Q: What does ML-DFT (r2SCAN) give for GeO₁₆Ti₇ (P1, no. 1)?
A: The static dielectric constant κ is 47.3.

Task: estimate the ML-PBEsol+U result for F₁₀Mn₂Na₆O₂Zr (I4/mmm, no. 139).
Answer: static dielectric constant κ 11.6

Task: estimate the ML-r2SCAN and HSE06 result for CuTiF6 (P1).
Answer: static dielectric constant κ 8.3

Q: What does ML-r2SCAN+U and HSE06 give for Na₂Ni₅O₁₀ (Ima2, no. 46)?
A: The static dielectric constant κ is 9.9.

Q: What does ML-r2SCAN and r2SCAN+rVV10 give for CaH₁₂O₁₄P₂Se₆ (P1̄, no. 2)?
A: The static dielectric constant κ is 6.52.

Task: estimate the ML-DFT (r2SCAN) result for As₂GeOSi (Cm, no. 8).
Answer: static dielectric constant κ 9.5

Q: What does ML-DFT (r2SCAN) give for Na₂S₃Sc₂Se (Cm, no. 8)?
A: The static dielectric constant κ is 16.8.

Task: estimate the ML-r2SCAN+rVV10 result for GaS₄SrY (I4₁/acd, no. 142).
Answer: static dielectric constant κ 13.5

Task: estimate the ML-hybrid DFT (HSE06) result for Mg₂NiO₆Sb (P2₁/m, no. 11).
Answer: static dielectric constant κ 14.8

Task: estimate the ML-DFT (r2SCAN) result for O₇Ra₂Sn₂Sr (I4/mmm, no. 139).
Answer: static dielectric constant κ 21.9

Q: What does ML-r2SCAN and r2SCAN+rVV10 give for Cs₂LiS₄Ta (P1̄, no. 2)?
A: The static dielectric constant κ is 6.6.

Task: estimate the ML-DFT (r2SCAN) result for NiO₆PrSb (P312, no. 149).
Answer: static dielectric constant κ 14.6

Q: What does ML-DFT (r2SCAN) give for CaGe(BO3)2 (R-3)?
A: The static dielectric constant κ is 8.7.

Task: estimate the ML-DFT (r2SCAN) result for LaLiO₈Rh₄ (F4̄3m, no. 216).
Answer: static dielectric constant κ 13.6

Task: estimate the ML-r2SCAN+U, with HSE06's ε∞ result for BaFe₂O₁₁P₂Ti₂ (P2₁/m, no. 11).
Answer: static dielectric constant κ 12.4

Q: What does ML-r2SCAN+U and HSE06 give for Ca₃Fe₄O₂₀RaSb₄ (C2/c, no. 15)?
A: The static dielectric constant κ is 17.2.